amorphous Ti57B43 oxide by ML-r²SCAN (remark: a learned potential made the glass) -> static dielectric constant 14.8
Y4IrSeS2 (#10) by ML-r²SCAN -> estimated energy band gap 0.00 eV
melt-quenched amorphous antimony-selenium-sulfur (5 at.% Sb, 49 at.% Se and 46 at.% S) by ML-r2SCAN+rVV10 (remark: a learned potential made the glass) -> formation energy per atom 0.10 eV per atom
amorphous Si89Ti11 oxide by ML-r²SCAN (remark: a learned potential made the glass) -> formation energy per atom -2.94 eV per atom
GaH3 (R-3c), neutral H vacancy, H-rich by ML-r2SCAN+U -> E_f 0.56 eV
Fm-3m ZrO2(111) on R-3m NaRhO2(10-14) by ML-r2SCAN+rVV10 with HSE06 band edges -> Ev(ZrO2) - Ev(NaRhO2) -1.96 eV
Hf6FeW2 (#189), (Fe_W + W_Fe) defect complex, charge: 0 by ML-r²SCAN -> total energy change on exchanging the positions of two nearby atoms 0.23 eV
RbZnBe3F9 (P-6c2) by ML-r²SCAN -> electron effective mass m* 0.65 m_0
NaFeSiGeO6 (C2/c) by ML-r2SCAN+U -> electron effective mass m* 26.0 m_0
Rh6LaS2 (I4mm) by ML-r²SCAN -> heat of formation -0.63 eV per atom
Sc3Au2Y (#123) by ML-r²SCAN -> estimated energy band gap 0.00 eV
Hf2Ge(211) deposited on Bi2Se3O10(110) by ML-r2SCAN+rVV10 with HSE06 band edges (remark: this method failed a lab check) -> Ec − EF at the interface 1.42 eV